| formula | space group | system | theory | remark | result |
|---|---|---|---|---|---|
| non-crystalline Ga<sub>0.53</sub>In<sub>0.24</sub>Sn<sub>0.23</sub>O<sub>1.61</sub> | - | - | ML-r2SCAN+rVV10 | a learned potential made the glass | elastic modulus 121 GPa |
| carbon | P6<sub>3</sub>/mmc, hexagonal | isolated Ru solute atom | ML-r2SCAN+rVV10 | - | enthalpy of solution from the pure element 5.32 eV |
| Ba<sub>6</sub>Sn<sub>2</sub>NS | Fm-3m, cubic | - | ML-r2SCAN+rVV10 | - | B<sub>0</sub> 33.8 GPa |
| Cs2US3 (cesium uranium sulfide) | #11 | - | ML-r2SCAN+rVV10 | - | effective mass of a hole (m*<sub>h</sub>) 5.0 mₑ |